At the ML-r²SCAN+rVV10 level, cubic cadmium sulfide (110) grown on Sc4C3(110) (remark: this method failed a lab check) shows an interface separation energy of 2.2 J/m².
According to ML-r²SCAN+rVV10, Na4OI2(001) grown on sodium bromide (100) (remark: this method failed a lab check) has an interface separation energy of 0.2 J/m².